Estimates, from a fitted model

# ML-estimated volume per atom [Å³ per atom]; ML-estimated formation enthalpy [eV/at.]; ML-estimated thermal conductivity [W m⁻¹ K⁻¹]; ML-estimated bulk modulus K [GPa]; ML-estimated highest phonon frequency [cm⁻¹]
Na2NiSe2O8 = 13.20 -1.30 2.44 46.5 910
ScS4N4F3 = 17.85 -0.78 2.10 12.0 1435
SbAsH2F10 = 13.66 -2.07 0.84 12.1 1572
SrCSeNCl [P21/m] = 21.7 -1.15 1.11 29.3 1851
H4Ge2SeMoO2 = 14.56 -0.63 2.28 20.7 2231
C6Na4O4NTeI = 17.86 -0.84 1.26 19.5 2204
Tb2.95Y0.05AuO6 (terbium yttrium gold oxide) = 13.87 -2.99 2.38 154 657
S2NOF5 = 15.13 -1.24 1.09 8.7 1570
LiTmGe2O6 = 12.08 -2.59 3.72 106 902
Sr2CdSbP = 30.0 -0.95 1.10 42.3 253